Estimates, from a fitted model

For each compound: ML-estimated melting point [kelvin]; ML-estimated enthalpy of formation from the elements [eV per atom]
VCu2SbO6 | 1266 -1.56
SbSCl | 638 -0.62
CaLiBN<sub>2</sub> | 1507 -1.17
Rb2LaBr5 | 914 -2.20
AlLa<sub>3</sub>I<sub>3</sub> | 1311 -1.22
Al<sub>8</sub>Co<sub>3</sub> | 1444 -0.42
Cs<sub>2</sub>SeBr<sub>6</sub> | 899 -1.08
Rb0.35Sb0.165P0.385I2 | 522 -0.51
Pd<sub>3</sub>La<sub>2</sub>Cd<sub>5</sub> | 1189 -0.59
Ca6Cl4O2 (P21/c) | 1399 -2.54
SmRb<sub>3</sub>I<sub>6</sub> (Fm-3m) | 913 -1.68
BiRhCr (P6<sub>3</sub>/mmc) | 1243 -0.14
MgGe<sub>3</sub> | 736 -0.05
HgCdTeCl | 768 -0.57
TcCsO<sub>4</sub> | 816 -1.78
Bi<sub>3</sub>Pr | 1159 -0.64
Au<sub>2</sub>SO<sub>2</sub> | 807 -0.47
CdTeWO6 | 1130 -1.68
CuBiP<sub>2</sub>Te<sub>6</sub> | 737 -0.09
La<sub>2</sub>Te<sub>3</sub>Ge<sub>5</sub> | 1266 -0.77
Pb<sub>9</sub>Ru<sub>8</sub>Er<sub>26</sub> | 1484 -0.62
ZnTeF<sub>6</sub> | 698 -2.26
Sn<sub>2</sub>Yb | 1186 -0.61
CaB<sub>5</sub> | 2581 -0.46
Rh<sub>3</sub>Pt | 2082 -0.02
Ba7Si39 | 1278 -0.21
W<sub>2</sub>Au<sub>3</sub> | 1784 0.20
Rb<sub>2</sub>Ta<sub>3</sub>Cl<sub>9</sub> | 855 -1.67
Fe<sub>3</sub>AlHg<sub>2</sub>S<sub>8</sub> | 1235 -0.65
RhLi<sub>3</sub>Cl<sub>6</sub> | 743 -1.58
KCaAs (P6<sub>3</sub>/mmc) | 1375 -0.97
CuI2 | 649 -0.23